Estimates for ideal, clean interfaces

## MAX-phase Zr2InN(0001)/trigonal MgBe2N2(0001) interface
ML-r2SCAN+rVV10 results
remark: this method failed a lab check: work of separation
work of separation: 1.4 J m⁻²

## tetragonal CoPt(001)/tetragonal Hf2Ge(101) interface
ML-r2SCAN+rVV10 results
work of separation: 4.3 J m⁻²

## tetragonal Pd4Se(001)/hexagonal gallium nitride (10-10) interface
ML-r2SCAN+rVV10 results
remark: this method failed a lab check: work of separation
work of separation: 2.3 J m⁻²

## Pm-3n Mo3Si(110) on I4/mcm Fe2B(101)
ML-r2SCAN+rVV10 results
work of separation: 4.8 J m⁻²

## hexagonal ruthenium(10-11)/hexagonal tantalum diboride (10-11) interface
ML-r2SCAN+rVV10 results
work of separation: 4.6 J m⁻²

## fcc palladium(100)/hexagonal molybdenum monocarbide (11-20) interface
ML-r2SCAN+rVV10 results
work of separation: 4.6 J m⁻²

## bcc tantalum(100)/tetragonal copper indium sulfide (110) interface
ML-r2SCAN+rVV10 results
remark: this method failed a lab check: work of separation
work of separation: 3 J m⁻²

## cubic silver bromide (100)/cubic titanium cobalt antimonide (110) interface
ML-r2SCAN+rVV10 results
work of separation: 1.3 J m⁻²

## I4/mmm NbGa3(001) on R-3c InF3(10-14)
ML-r2SCAN+rVV10 results
remark: this method failed a lab check: work of separation
work of separation: 1.7 J m⁻²

## rhombohedral bismuth selenide (0001)/α-SrBr2(110) interface
ML-r2SCAN+rVV10 results
work of separation: 0.2 J m⁻²

## Pm-3m YbHg(110) on P4/nmm ThOS(001)
ML-r2SCAN+rVV10 results
remark: this method failed a lab check: work of separation
work of separation: 1.1 J m⁻²

## palmierite-type strontium orthovanadate (0001)/cubic gallium phosphide (110) interface
ML-r2SCAN+rVV10 results
work of separation: 0.4 J m⁻²

## Im-3m Nb(100) on I4/mmm Ca4Sb2O(001)
ML-r2SCAN+rVV10 results
remark: this method failed a lab check: work of separation
work of separation: 1.6 J m⁻²

## P63/mmc V2AlC(10-10) on Fm-3m LaP(100)
ML-r2SCAN+rVV10 results
remark: this method failed a lab check: work of separation
work of separation: 1.3 J m⁻²

## tetragonal pentatungsten trisilicide (110)/orthorhombic Cu2SnTe3(010) interface
ML-r2SCAN+rVV10 results
work of separation: 2.2 J m⁻²

## cubic lead telluride (111)/tetragonal CuBSe2(103) interface
ML-r2SCAN+rVV10 results
work of separation: 0.6 J m⁻²